Surrogate-model predictions

HfO2 in Pca21, N migration by the vacancy mechanism, polar orthorhombic, on O's site, paired with a vacancy of O, charge -1
functional: surrogate HSE06
migration barrier: 2.9 eV

zinc-blende ZnS, silicon interstitial migration, 2- charge state
functional: surrogate HSE06
migration barrier: 1.07 eV

GaN in P63mc, Cr migration by the interstitial mechanism, wurtzite, charge +1
functional: ML-estimated HSE06
migration barrier: 1.53 eV

cuprite Cu<sub>2</sub>O, potassium interstitial migration, 1+ charge state
functional: ML-r2SCAN
migration barrier: 0.24 eV

ZnTe, scandium interstitial migration, 3+ charge state
functional: estimated HSE06
migration barrier: 1.26 eV

GaAs, carbon interstitial migration, 2+ charge state
functional: surrogate HSE06
migration barrier: 1.1 eV

CdTe, fluorine interstitial migration, 1- charge state
functional: surrogate r2SCAN
migration barrier: 0.92 eV

SrTiO3 in I4/mcm, Zn migration by the interstitial mechanism, tetragonal, charge +3
functional: surrogate r2SCAN
migration barrier: 1.49 eV

4H-SiC, hafnium interstitial migration, 1+ charge state
functional: ML-r2SCAN
migration barrier: 2.11 eV

Pt in Fm-3m, Nb migration by the vacancy mechanism, fcc, on Pt's site, paired with a vacancy of Pt
functional: ML-r2SCAN
migration barrier: 1.43 eV

bixbyite Sc<sub>2</sub>O<sub>3</sub>, bromine–vacancy pair moving on the oxygen sublattice, 3+ charge state
functional: surrogate r2SCAN
migration barrier: 1.95 eV

hcp Co, lanthanum–vacancy pair moving on the cobalt sublattice
functional: surrogate r2SCAN
migration barrier: 1.45 eV